Surrogate-model predictions

We ran ML-r2SCAN+rVV10 on a film of rhombohedral Ti2O3 (0001) on hexagonal Ti2InN (0001) and found that its work of separation W_sep is 3.17 J/m2.
When P63/mmc NiAs(10-10) on R-3m PdCoO2(01-12) is calculated with ML-r2SCAN+rVV10, the work of separation W_sep is 1.29 J/m2.
We ran ML-r2SCAN+rVV10 on the rutile-structured RuO2 (100)–Fe (110) interface (remark: this method has passed no lab check, and failed one on pairs that react) and found that its work of separation W_sep is 3.78 J/m2.
We ran ML-r2SCAN+rVV10 on P6/mmm NbB2(10-11) on I-42d AgAlTe2(110) (remark: this method failed a lab check: work of separation) and found that its work of separation W_sep is 0.97 J/m2.
When a film of TiSi2 (001) [Fddd] on β-Ta2N (10-10) is calculated with ML-r2SCAN+rVV10, the work of separation W_sep is 3.78 J/m2.
We ran ML-r2SCAN+rVV10 on Fm-3m PtIn2(111) on I4/m Ga2Te5(100) (remark: this method failed a lab check: work of separation) and found that its work of separation W_sep is 0.62 J/m2.
When Pnma Ca3SiO(001) on P-4m2 AlGaAs2(100) [zincblende (110)] is calculated with ML-r2SCAN+rVV10, the work of separation W_sep is 1.34 J/m2.
When a film of double perovskite Ca3WO6 (001) on monoclinic La2Si2O7 (001) is calculated with ML-r2SCAN+rVV10, the work of separation W_sep is 1.23 J/m2.
We ran ML-r2SCAN+rVV10 on Cmcm BaZnOS(001) on Pnnm InS(010) and found that its work of separation W_sep is 0.82 J/m2.
We ran ML-r2SCAN+rVV10 on a film of hexagonal Ni3N (0001) on hexagonal Sr3GaN3 (0001) (remark: this method failed a lab check: work of separation) and found that its work of separation W_sep is 2.14 J/m2.
We ran ML-r2SCAN+rVV10 on a film of cubic ZrC (100) on tetragonal TiAlN2 (110) [rock salt (100)] and found that its work of separation W_sep is 1.53 J/m2.
We ran ML-r2SCAN+rVV10 on a film of orthorhombic SrHfO3 (010) on tetragonal GeO2 (100) and found that its work of separation W_sep is 1.34 J/m2.
We ran ML-r2SCAN+rVV10 on Im-3m Mo(110) on P-3m1 CaI2(0001) (remark: this method failed a lab check: work of separation) and found that its work of separation W_sep is 0.33 J/m2.
When a film of cubic Ir (100) on cubic InAs (110) is calculated with ML-r2SCAN+rVV10 (remark: this method failed a lab check: work of separation), the work of separation W_sep is 3.18 J/m2.
We ran ML-r2SCAN+rVV10 on P212121 Ag2GeO3(011) on P42/mnm MgF2(100) and found that its work of separation W_sep is 0.79 J/m2.
When a film of cubic V3Ge (100) on trigonal Sc2C (0001) is calculated with ML-r2SCAN+rVV10, the work of separation W_sep is 3.07 J/m2.
We ran ML-r2SCAN+rVV10 on Pm-3m TbHg(110) on R-3m KPrS2(10-14) (remark: this method failed a lab check: work of separation) and found that its work of separation W_sep is 0.98 J/m2.
We ran ML-r2SCAN+rVV10 on a film of orthorhombic HfTe5 (010) on α-BaCu2S2 (101) (remark: this method failed a lab check: work of separation) and found that its work of separation W_sep is 0.67 J/m2.
We ran ML-r2SCAN+rVV10 on a film of pyrochlore Ca2Nb2O7 (110) on cubic MgTe2 (110) and found that its work of separation W_sep is 0.53 J/m2.
When a film of rhombohedral KYS2 (10-14) on cubic CrN (100) is calculated with ML-r2SCAN+rVV10, the work of separation W_sep is 0.79 J/m2.
We ran ML-r2SCAN+rVV10 on Pm-3m FeCo(110) on R-3m LiCoO2(0001) (remark: this method failed a lab check: work of separation) and found that its work of separation W_sep is 0.96 J/m2.
When a film of cubic TmAu (110) on cubic ScPd3 (110) is calculated with ML-r2SCAN+rVV10, the work of separation W_sep is 3.36 J/m2.
When a film of cubic SrCl2 (111) on rhombohedral Ba2BiSbO6 (01-12) is calculated with ML-r2SCAN+rVV10, the work of separation W_sep is 0.51 J/m2.
When a film of hexagonal Hf3Al3C5 (0001) on tetragonal Ta2B (101) is calculated with ML-r2SCAN+rVV10, the work of separation W_sep is 3.83 J/m2.